Calculated results with some random noise added

Q: What does approximate r2SCAN give for Cr hopping via vacancies in Ru in P63/mmc (hcp, on Ru's site, paired with a vacancy of Ru)?
A: The diffusion barrier (in all three dimensions) is 1.72 eV.

Task: estimate the approximate HSE06 result for a magnesium atom occupying an aluminum site paired with a V_Al vacancy in wurtzite AlN in P63mc (remark: Mg_Al–v_Al(+2) can rearrange into a lower defect; the host may rearrange around Mg_Al–v_Al(+2); Mg_Al–v_Al can rearrange into a lower defect).
Answer: ε(+2/0) − E_V 0.45 eV

Task: estimate the approximate HSE06 result for the N_O-Sn_In complex in InGaZnO4 in P2/m (an ordered alloy).
Answer: neutral complex dissociation energy 1.42 eV

Task: estimate the approximate HSE06 result for F substituting for O paired with an O vacancy in rhombohedral LaAlO3.
Answer: energy released by the reaction F_O(+1) + v_O(0) → F_O–v_O(+1) -0.2 eV

Q: What does approximate HSE06 give for substitutional P on the In site immediately neighbouring Sn on the In sublattice in zinc-blende InP?
A: The ε(+3/+2) referenced to the valence band edge is 0.27 eV.

Q: What does approximate HSE06 give for F on O's site next to Ga on Al's site in θ-Al2O3?
A: The reaction energy gain for F_O(+1) + Ga_Al(0) → F_O–Ga_Al(+1) is -0.02 eV.

Q: What does approximate HSE06 give for Ca at a site normally held by Ga immediately neighbouring the V_Ga defect in β-Ga2O3 (remark: Ca_Ga–v_Ga(0) can rearrange into a lower defect; Ca_Ga–v_Ga can rearrange into a lower defect)?
A: The 0/-1 level below the conduction band minimum is 1.82 eV.

Q: What does approximate HSE06 give for a nearest-neighbor pair of O in place of one C atom and N substituting for C in 3C-SiC in F-43m?
A: The stabilization energy of the pair in N_C(+1) + O_C(+2) → N_C–O_C(+3) is -0.99 eV.

Q: What does approximate HSE06 give for Ti substituting for In adjacent to C on the O sublattice in bixbyite In2O3 in Ia-3 (remark: the host may rearrange around C_O–Ti_In(+5); C_O–Ti_In(+5) may not be converged; the host may rearrange around C_O(+4))?
A: The fixed-charge binding energy for C_O(+4) + Ti_In(+1) → C_O–Ti_In(+5) is -0.89 eV.

Q: What does approximate HSE06 give for the K_Sn-H_i complex in romarchite (SnO)?
A: The neutral-state association energy is 1.34 eV.

Task: estimate the approximate HSE06 result for the F_O-Mg_Hf pair in polar orthorhombic HfO2 (remark: the host may rearrange around F_O–Mg_Hf(+1)).
Answer: transition level above valence band (+1/-1) 1.67 eV

Task: estimate the approximate HSE06 result for a single O vacancy immediately neighbouring W occupying one Hf site in Hf0.5Zr0.5O2 in hafnia's polar orthorhombic form, with Hf and Zr in alternate (001) planes.
Answer: pair binding energy at total charge +1 0.85 eV

Task: estimate the approximate HSE06 result for Au on Si's site next to interstitial F in diamond cubic Si.
Answer: (+1/0) level measured from the valence band maximum 0.14 eV

Task: estimate the approximate HSE06 result for a complex of Hf replacing a La atom and a Si atom occupying a La site in hexagonal La2O3 in P-3m1 (remark: Hf_La–Si_La(-2) has rearranged away from the named sites; the host may rearrange around Hf_La–Si_La(-2)).
Answer: binding energy of the pair in charge state -2 1.1 eV

Q: What does approximate HSE06 give for the Al_Si-Al_Si pair in sinoite (Si2N2O)?
A: The pair binding energy (Al_Si(-1) + Al_Si(-1) → Al_Si–Al_Si(-2)) is -1.02 eV.

Task: estimate the approximate r2SCAN result for the -2 state of S(i) in BN in P63/mmc (hexagonal).
Answer: rate-limiting migration barrier (within the (0 0 1) plane) 0.13 eV